Task: estimate the ML-r2SCAN meta-GGA result for the (001) surface plane of orthorhombic LaB2Ni14 (space group Cmmm).
Answer: WF 4.12 eV

Q: What does ML-HSE06 hybrid DFT give for triclinic Cs6Ta5AgOCl4F30 (space group P1)?
A: The predicted band-gap energy is 2.97 eV.

Task: estimate the ML-r2SCAN meta-GGA result for monoclinic HfZr3Zn3AgO12 (space group C2/m).
Answer: valence-band hole effective mass 4.0 m_e

Q: What does ML-r²SCAN+rVV10 with HSE06 band edges give for the AgIn5Se8(001)/tetragonal GeO2(110) heterojunction?
A: The valence band offset E_v(AgIn5Se8) − E_v(GeO2) is 3.35 eV.

Task: estimate the ML-HSE06 hybrid DFT result for tetragonal BeSnAs2 (space group I-42d).
Answer: predicted band-gap energy 1.27 eV

Task: estimate the ML-r2SCAN meta-GGA result for orthorhombic AgIrZrS4 (space group Imma) (evaluated at temperature T = 300 K).
Answer: isotope-pure lattice thermal conductivity (LTC) 3.17 W/m-K

Task: estimate the ML-r2SCAN meta-GGA result for cubic Ti2Co6C (space group Fm-3m).
Answer: predicted band-gap energy 0.00 eV

Q: What does ML-r²SCAN+rVV10 give for monoclinic Ba2SnTe4 (space group P21/m)?
A: The valence-band hole effective mass is 0.50 m_e.